Machine-learning estimates (not first-principles results).

As$_{28}$Te$_{72}$ glass by an ML model of a learned potential → ρ 5.6 g cm⁻³